Estimates for ideal, clean interfaces

crystal	theory	remark	separation work [J/m^2]
fcc Cu(111)/hexagonal InGaO₃(101̄0) interface	estimated r²SCAN+rVV10	this method failed a lab check: work of separation	1.22
β-Ta₂N(112̄1̄)/tetragonal TiH₂(101) interface	estimated r²SCAN+rVV10	-	3.3
cubic Cu₃Au(100)/α-W(110) interface	estimated r²SCAN+rVV10	-	4.72
P63/mmc Mg3BN3(10-10) on P-3m1 MgI2(0001)	estimated r²SCAN+rVV10	-	0.25